Rough figures, taken from calculations and perturbed at random.

Turning to the Ni(100)–1L-MoS2 interface, the approximate r2SCAN+rVV10 work of adhesion W_adh for rigid separation amounts to about 1.62 J m-2.
The approximate r²SCAN number for the site energy w.r.t. the main interface site (substituting for Si, 1st Si0.5Ge0.5 atomic layer) of N in place of Ge or Si at the interface of Si0.5Ge0.5 on Si(001) (1.69×10¹⁴ per cm²) (remark: another sort of site lies lower; the alloy is an ordered stand-in) is about 0.0 eV.
Entry for the N_O–N_O pair in hexagonal lanthanum oxide (P-3m1) (remark: the host may rearrange around N_O(+2); the host may rearrange around N_O(+1); a level of N_O–N_O may be missing): approximate PBE0 pairing energy for (N_O–N_O)[+3] from N_O[+1] + N_O[+2] (positive if bound) = 4.1 eV.
If you need the ΔE (substituting for Ge in bulk Si0.5Ge0.5, relative to the main interface site) for Sn incorporated on Ge or Si sites at the boundary between the Si0.5Ge0.5 layer and the underlying Si(110) (1.19×10¹⁴ per cm²) (remark: the alloy is an ordered stand-in), approximate r²SCAN gives about 0.1 eV.
For reference, the approximate r²SCAN transition level ε(0/+2) measured from the VBM for the Sn_Ga–H_i pair in beta-gallium oxide (C2/m) is about 2.8 eV.
For the pairing energy for (Ta_Hf–Y_Zr)[−4] from Ta_Hf[−3] + Y_Zr[−1] (positive if bound) of the Ta_Hf–Y_Zr pair in HZO (HfZrO4) (Pc, an ordered alloy) (remark: some electrons of Ta_Hf–Y_Zr(-4) may be the host's own; some electrons of Ta_Hf(-3) may be the host's own), approximate HSE06 yields about -0.1 eV.
